Machine-learning estimates, not calculations

{"compound": "cubic CoSi2(111)/L12 TmIn3(100) stack", "method": "ML-predicted r2SCAN+rVV10", "separation work [J/m^2]": 2.39}
{"compound": "hexagonal VB2(10-12)/rhombohedral KLaS2(10-14) stack", "method": "ML-predicted r2SCAN+rVV10", "remark": "this method failed a lab check: work of separation", "separation work [J/m^2]": 1.52}
{"compound": "tetragonal NdOBr(001)/tetragonal Sr2TiO4(001) stack", "method": "ML-predicted r2SCAN+rVV10", "separation work [J/m^2]": 0.34}
{"compound": "A15 W(100)/rhombohedral AlF3(01-12) stack", "method": "ML-predicted r2SCAN+rVV10", "remark": "this method failed a lab check: work of separation", "separation work [J/m^2]": 0.91}
{"compound": "P63/mmc CuS(0001) on P-3m1 CaO2H2(0001)", "method": "ML-predicted r2SCAN+rVV10", "remark": "this method failed a lab check: work of separation", "separation work [J/m^2]": 0.45}
{"compound": "orthorhombic Ge2ON2(100)/orthorhombic GdAlO3(100) stack", "method": "ML-predicted r2SCAN+rVV10", "separation work [J/m^2]": 3.07}
{"compound": "cubic LuRh2(110)/face-centered cubic Pd(100) stack", "method": "ML-predicted r2SCAN+rVV10", "separation work [J/m^2]": 4.08}
{"compound": "hexagonal Mg(0001)/hexagonal InN(0001)B stack", "method": "ML-predicted r2SCAN+rVV10", "remark": "this method failed a lab check: work of separation", "separation work [J/m^2]": 2.38}
{"compound": "tetragonal Ta2Se(001)/cubic Mo3Ge(100) stack", "method": "ML-predicted r2SCAN+rVV10", "separation work [J/m^2]": 1.86}
{"compound": "rhombohedral Ni3S2(01-12)/cubic Rb2Se(111) stack", "method": "ML-predicted r2SCAN+rVV10", "remark": "this method failed a lab check: work of separation", "separation work [J/m^2]": 0.76}
{"compound": "hexagonal TaB2(10-12)/triclinic Fe3Al2Si3(001) stack", "method": "ML-predicted r2SCAN+rVV10", "remark": "this method failed a lab check: work of separation", "separation work [J/m^2]": 4.42}
{"compound": "hexagonal Ru7B3(10-10)/orthorhombic Si2CN4(100) stack", "method": "ML-predicted r2SCAN+rVV10", "remark": "this method failed a lab check: work of separation", "separation work [J/m^2]": 2.03}
{"compound": "cubic Ir(111)/body-centered cubic Ta(110) stack", "method": "ML-predicted r2SCAN+rVV10", "separation work [J/m^2]": 6.35}
{"compound": "cubic LuPd(100)/orthorhombic NbB(010) stack", "method": "ML-predicted r2SCAN+rVV10", "separation work [J/m^2]": 3.68}
{"compound": "tetragonal Ti4O5(100)/tetragonal MgSiAs2(110) stack", "method": "ML-predicted r2SCAN+rVV10", "remark": "this method failed a lab check: work of separation", "separation work [J/m^2]": 1.4}
{"compound": "fcc Cu(111)/trigonal CaCd2Sb2(10-11) stack", "method": "ML-predicted r2SCAN+rVV10", "remark": "this method failed a lab check: work of separation", "separation work [J/m^2]": 1.48}
{"compound": "pyroxene-type BiGaO3(100)/cubic BeS(110) stack", "method": "ML-predicted r2SCAN+rVV10", "separation work [J/m^2]": 1.13}
{"compound": "Ta-terminated ε-Fe2N-type Ta2N(0001) covered by Ni(111)", "method": "ML-predicted r2SCAN+rVV10", "remark": "this method has passed no lab check, and failed one on pairs that react", "ideal work of separation (W_sep) [J/m^2]": 5.64}
{"compound": "fcc Cu(100)/TiSi2(001) [Fddd] stack", "method": "ML-predicted r2SCAN+rVV10", "separation work [J/m^2]": 3.14}
{"compound": "Si-terminated caesium chloride-type RuSi(111) covered by Ni(111)", "method": "ML-predicted r2SCAN+rVV10", "remark": "this method has passed no lab check, and failed one on pairs that react", "ideal work of separation (W_sep) [J/m^2]": 4.02}
{"compound": "cubic Laves phase NdMg2(111)/body-centered cubic W(110) stack", "method": "ML-predicted r2SCAN+rVV10", "separation work [J/m^2]": 3.15}
{"compound": "rock-salt NbN(100)/cubic YZn(100) stack", "method": "ML-predicted r2SCAN+rVV10", "separation work [J/m^2]": 2.62}
{"compound": "hexagonal BaAg5(0001)/orthorhombic ScAlN2(010) [wurtzite (10-10)] stack", "method": "ML-predicted r2SCAN+rVV10", "remark": "this method failed a lab check: work of separation", "separation work [J/m^2]": 1.62}
{"compound": "hexagonal WC(10-11)/trigonal GeO2(10-10) stack", "method": "ML-predicted r2SCAN+rVV10", "remark": "this method failed a lab check: work of separation", "separation work [J/m^2]": 3.85}